Estimates, from a fitted model

Table. ML-estimated melting point [K].
Sb2Cu3 [Pccn] 915
SmCr3BP9O30 1352
BeRu 2224
MnS3Si 1202
Eu2AsBr 1589
Ca3.2Er0.8Bi3 1635
CrI2Cl 785
Hf2In2O7 2175
SmScS3 1750
CdHBr 484
InOI 1173
SbSCl0.9I0.1 650
LaKBr4 908
BrCl5 189
TmTaO4 2227
Li2HfHgS4 1231
Ti0.72Mn2.28 1545
YRhO3 2025
GdBS3 1431
Ru5Pt 2316
Ca0.75Y0.25F2.18 1476
AuAl 1170
KZn2 610
TeSbF5 567